Estimated by a model fitted to DFT

Q: What does ML-estimated r2SCAN+rVV10 give for CaS(100) covered by LuMg(100) (remark: this method failed a lab check: work of separation)?
A: The interfacial work of separation is 0.95 J/m2.

Task: estimate the ML-estimated r2SCAN+rVV10 result for Mo(100) covered by AlB$_2$(10$\bar{1}$1).
Answer: interfacial work of separation 4.28 J/m2

Q: What does ML-estimated r2SCAN+rVV10 give for I4/mcm Hf2Ge(101) on Pm-3m BaSnO3(100) (remark: this method failed a lab check: work of separation)?
A: The interfacial work of separation is 2.95 J/m2.

Task: estimate the ML-estimated r2SCAN+rVV10 result for KCl(100) covered by ZrB$_2$(10$\bar{1}$1) (remark: this method failed a lab check: work of separation).
Answer: interfacial work of separation 0.45 J/m2

Task: estimate the ML-estimated r2SCAN+rVV10 result for Cu$_3$TaS$_4$(110) covered by Co$_2$FeAl(100) (remark: this method failed a lab check: work of separation).
Answer: interfacial work of separation 1.95 J/m2

Q: What does ML-estimated r2SCAN+rVV10 give for NaF(100) covered by Rb$_2$PtS$_2$(013)?
A: The interfacial work of separation is 0.44 J/m2.

Q: What does ML-estimated r2SCAN+rVV10 give for InS(100) covered by BaSnO$_3$(110)?
A: The interfacial work of separation is 0.64 J/m2.

Task: estimate the ML-estimated r2SCAN+rVV10 result for P63/mcm Ti5Si3(0001) on Pnma TiSi(001).
Answer: interfacial work of separation 3.56 J/m2

Q: What does ML-estimated r2SCAN+rVV10 give for Bi(0001) covered by Hf$_5$Si$_3$(10$\bar{1}$1)?
A: The interfacial work of separation is 1.62 J/m2.

Task: estimate the ML-estimated r2SCAN+rVV10 result for Mo$_5$Ge$_3$(110) covered by YZn(111).
Answer: interfacial work of separation 2.94 J/m2

Q: What does ML-estimated r2SCAN+rVV10 give for RuSi(110) covered by KBr(110)?
A: The interfacial work of separation is 0.63 J/m2.

Q: What does ML-estimated r2SCAN+rVV10 give for P6/mmm ZrB2(10-11) on Fm-3m Xe(110) (remark: this method failed a lab check: work of separation)?
A: The interfacial work of separation is 0.31 J/m2.

Task: estimate the ML-estimated r2SCAN+rVV10 result for CuInO$_2$(11$\bar{2}$0) covered by Cu$_3$Ge(001) (remark: this method failed a lab check: work of separation).
Answer: interfacial work of separation 1.36 J/m2

Task: estimate the ML-estimated r2SCAN+rVV10 result for CuPd(110) on Si-ended Mo3Si(110) (A15 structure) (remark: this method has passed no lab check, and failed one on pairs that react).
Answer: interfacial work of separation 3.8 J/m2

Q: What does ML-estimated r2SCAN+rVV10 give for Fm-3m Cu(100) on F-43m AlAs(110) (remark: this method failed a lab check: work of separation)?
A: The interfacial work of separation is 1.68 J/m2.

Q: What does ML-estimated r2SCAN+rVV10 give for CuAl$_2$(110) covered by TiIr$_3$(111)?
A: The interfacial work of separation is 4.93 J/m2.

Task: estimate the ML-estimated r2SCAN+rVV10 result for Ba$_2$PCl(10$\bar{1}$4) covered by CaO(100).
Answer: interfacial work of separation 0.57 J/m2

Task: estimate the ML-estimated r2SCAN+rVV10 result for MgAl$_2$O$_4$(111) covered by Pt$_2$B(10$\bar{1}$0) (remark: this method failed a lab check: work of separation).
Answer: interfacial work of separation 2.89 J/m2

Q: What does ML-estimated r2SCAN+rVV10 give for ZnSe(110) covered by KCuO$_2$(110)?
A: The interfacial work of separation is 0.45 J/m2.

Q: What does ML-estimated r2SCAN+rVV10 give for ZnIn$_2$Se$_4$(100) covered by BaSnO$_3$(100)?
A: The interfacial work of separation is 0.33 J/m2.

Q: What does ML-estimated r2SCAN+rVV10 give for Rh(001) in contact with ε-TaN-structured TaN(11$\bar{2}$0) (remark: this method has passed no lab check, and failed one on pairs that react)?
A: The interfacial work of separation is 3.13 J/m2.

Task: estimate the ML-estimated r2SCAN+rVV10 result for BeO(0001)A covered by Ta$_4$AlC$_3$(0001) (remark: this method failed a lab check: work of separation).
Answer: interfacial work of separation 2.88 J/m2

Q: What does ML-estimated r2SCAN+rVV10 give for Cu(001) in contact with BaO-terminated BaZrO$_3$(001) (remark: this method failed a lab check: a work of adhesion's change between two substrates)?
A: The interfacial work of separation is 0.81 J/m2.

Task: estimate the ML-estimated r2SCAN+rVV10 result for AlP(110) covered by CaP(10$\bar{1}$0).
Answer: interfacial work of separation 1.24 J/m2